Machine-learning estimates, not calculations

bixbyite O3Y2, complex formed by an As substitutional on O and a P substitutional on O (AsO–PO)
functional: ML-HSE
remark: shallow levels aren't counted
transition level (6+/4+) above Ev: 1 eV

GaN, complex formed by a Ge substitutional on Ga and a P substitutional on Ga (GeGa–PGa)
functional: ML-HSE
remark: shallow levels aren't counted
transition level (3+/+) above Ev: 2.41 eV

AsGa, complex formed by a F substitutional on As and a W substitutional on Ga (FAs–WGa)
functional: ML-estimated HSE
remark: shallow levels aren't counted
transition level (3+/+) above Ev: 0.16 eV

diamond-cubic Ge (Fd-3m), S on Ge's site next to interstitial O
functional: estimated HSE
remark: shallow levels aren't counted
double donor level (2+/+) above Ev: 0.28 eV

bromellite (BeO), complex formed by an As substitutional on Be and a Na substitutional on Be (AsBe–NaBe)
functional: ML-predicted HSE
remark: shallow levels aren't counted
donor level (+/0) above Ev: 3.13 eV

monoclinic HfO2, complex formed by interstitial Li and interstitial Li (Li_i–Li_i)
functional: ML-HSE
remark: shallow levels aren't counted
transition level (2+/0) above Ev: 4.99 eV

beta-Ga2O3 (C2/m), complex formed by a P substitutional on Ga and a Ti substitutional on Ga (PGa–TiGa)
functional: ML-HSE
remark: shallow levels aren't counted
double donor level (2+/+) above Ev: 3.61 eV

α-quartz O2Si, complex formed by a C substitutional on O and interstitial Li (C_O–Li_i)
functional: estimated HSE
remark: shallow levels aren't counted
double donor level (2+/+) above Ev: 1.26 eV

2H-Se2W (P6_3/mmc), complex formed by an As substitutional on Se and a Lu substitutional on W (AsSe–LuW)
functional: estimated HSE
remark: shallow levels aren't counted
double acceptor level (-/2-) above Ev: 0.89 eV

GaInO4Zn (P2/m), complex formed by a Fe substitutional on Ga and a Sr substitutional on Ga (FeGa–SrGa), chemically ordered alloy
functional: surrogate HSE
remark: shallow levels aren't counted
acceptor ionization energy (0/-): 1 eV

2H-MoS2 (P63/mmc), F on S's site next to Zn on Mo's site
functional: ML-estimated HSE
remark: shallow levels aren't counted
double acceptor level (-/2-) above Ev: 0.76 eV

ordered Hf0.5Zr0.5O2 (Pc), complex formed by an Al substitutional on Zr and a Ta substitutional on Zr (AlZr–TaZr), chemically ordered alloy
functional: surrogate HSE
remark: shallow levels aren't counted
donor level (+/0) above Ev: 0.87 eV

zinc blende CSi, complex formed by antisite C on the Si sublattice and interstitial Cl (C_Si–Cl_i)
functional: ML-HSE
remark: shallow levels aren't counted
donor level (+/0) above Ev: 2.13 eV

Si, complex formed by substitutional Mg and substitutional Pd (MgSi–PdSi)
functional: surrogate HSE
remark: shallow levels aren't counted
acceptor ionization energy (0/-): 0.92 eV

SeZn, complex formed by a F substitutional on Se and a W substitutional on Zn (FSe–WZn)
functional: ML-estimated HSE
remark: shallow levels aren't counted
triple donor level (3+/2+) above Ev: 0.61 eV

h-BN (P63/mmc), Li on B's site next to Sb on B's site
functional: ML-HSE
remark: shallow levels aren't counted
double acceptor level (-/2-) above Ev: 4.05 eV